Machine-learning estimates, not calculations

thulium oxyiodide (001) [P4/nmm]/tungsten disulfide (0001) [P6₃/mmc] stack by surrogate r2SCAN+rVV10 => work of separation 0.25 J/m²
Co₂FeGa(100) [Fm-3m]/lithium(100) [Im-3m] stack by surrogate r2SCAN+rVV10 => work of separation 2.45 J/m²
lead(111) bonded to silica(001) (α-cristobalite structure) by surrogate r2SCAN+rVV10 (remark: this method failed a lab check: a work of adhesion's change between two substrates) => work of separation 0.85 J/m²
vanadium(110) bonded to pentamolybdenum trisilicide (101) (W5Si3 type) by surrogate r2SCAN+rVV10 (remark: this method has passed no lab check, and failed one on pairs that react) => work of separation 5.16 J/m²
P6/mmm YGa2(11-20) on R-3m MoB2(01-12) by surrogate r2SCAN+rVV10 => work of separation 3.24 J/m²
PtCoO₂(01-12) [R-3m]/chrome carbide (101) [Pnma] stack by surrogate r2SCAN+rVV10 => work of separation 3.42 J/m²
tungsten(110) [Pm-3n]/niobium diantimonide (20-1) [C2/m] stack by surrogate r2SCAN+rVV10 => work of separation 3.36 J/m²
lithium(110) [Im-3m]/scandium niobate (110) [P2/c] stack by surrogate r2SCAN+rVV10 (remark: this method failed a lab check: work of separation) => work of separation 1.62 J/m²
LiPb(10-11) [R-3m]/germanium(111) [Fd-3m] stack by surrogate r2SCAN+rVV10 (remark: this method failed a lab check: work of separation) => work of separation 1.5 J/m²
vanadium monoboride (010) [Cmcm]/titanium monoselenide (10-10) [P6₃/mmc] stack by surrogate r2SCAN+rVV10 => work of separation 2.93 J/m²
hafnium monosilicide (110) [Pnma]/molybdenum ditelluride (0001) [P6₃/mmc] stack by surrogate r2SCAN+rVV10 (remark: this method failed a lab check: work of separation) => work of separation 0.64 J/m²
KLaTe₂(10-14) [R-3m]/Cs₂P₃(001) [Fmmm] stack by surrogate r2SCAN+rVV10 => work of separation 0.19 J/m²